Estimated by a model fitted to DFT

At the ML-estimated r²SCAN+rVV10 level, Fm-3m LaTe(100) on Fd-3m ZrW2(111) shows a work of separation per unit area of 2.3 J/m².
According to ML-estimated r²SCAN+rVV10, Ni(111) on SnO(001) (litharge structure) (remark: this method failed a lab check: a work of adhesion's change between two substrates) has an interface separation energy of 1.97 J/m².
According to ML-estimated r²SCAN+rVV10, P4/mmm NbRu(101) on Fm-3m Th(111) has a work of separation per unit area of 3.4 J/m².
At the ML-estimated r²SCAN+rVV10 level, KHgF3(110) covered by Ag2F(01-11) (remark: this method failed a lab check: work of separation) shows a work of separation per unit area of 0.87 J/m².
According to ML-estimated r²SCAN+rVV10, NbTe4(111) covered by FePd(101) has a work of separation per unit area of 1.7 J/m².
At the ML-estimated r²SCAN+rVV10 level, RuAs2(010) covered by NdScO3(001) shows a work of separation per unit area of 1.2 J/m².
At the ML-estimated r²SCAN+rVV10 level, Fm-3m PaAs(100) on Fm-3m NiSi2(110) shows a work of separation per unit area of 1.91 J/m².
According to ML-estimated r²SCAN+rVV10, Cmcm ScGe(001) on I4/mmm Dy2O2Te(101) (remark: this method failed a lab check: work of separation) has a work of separation per unit area of 1.15 J/m².